Estimates, from a fitted model

Columns: ML-estimated band gap [eV]; ML-estimated bulk modulus B [GPa]; ML-estimated formation energy [eV per atom]; ML-estimated melting point [K]; ML-estimated microhardness [GPa]
As2Cl8Cs2Pb6Se9 1.8, 22, -0.8, 782, 0.81
Pb0.79Ge0.21Se 0.31, 47, -0.44, 1133, 0.70
Y0.01Fe0.99O 1.4, 150, -1.4, 1628, 4.67
Fe2O11Se4 (P21/c) 2.4, 34, -1.1, 853, 3.18
Zr0.98Cu0.02O2 5.0, 180, -3.8, 2757, 11.1
La5Mg1.5825Cu4.7475N7O4 (Imma) 1.5, 120, -1.5, 1522, 7.5
BiCo0.95Ni0.05O3 1.7, 90, -1.3, 1330, 5.2
Ce3O21P9Pr2S6 3.3, 54, -2.6, 1322, 5.9
CoCa4SO6 2.4, 90, -2.7, 1651, 5.6
CdO0.03Cl1.97 5.8, 24, -1.3, 856, 0.52
In0.87Ga0.13As 0.49, 60, -0.30, 1155, 4.00
Al8CuEr2O16 3.5, 190, -3.4, 2001, 14.9
LiGa0.92Ag0.08S2 3.8, 50, -1.2, 1228, 2.99
NaBeSbS4 2.5, 25, -0.78, 891, 1.55
Dy2O1.5S1.5 (Ia-3) 3.5, 110, -3.3, 2191, 5.9
NbNdSe4 1.0, 67, -1.4, 1525, 2.35
AsBaCrO5 2.6, 73, -2.4, 1771, 5.2
Be0.1Co0.9O 2.9, 180, -1.4, 1777, 6.7
EuSbSe4Tl 0.8, 33, -0.9, 976, 1.15
Ba2Y7HO14 5.0, 120, -3.6, 2242, 8.1
Li0.8Na0.2NbO3 3.6, 120, -2.8, 1429, 6.5
Ti0.97Fe0.03O2 3.1, 210, -3.2, 1995, 8.2
Ga2PtSe6Sr 1.7, 39, -0.9, 1159, 3.12
Na0.6K0.4ScSe2O6 5.2, 38, -2.0, 1114, 3.02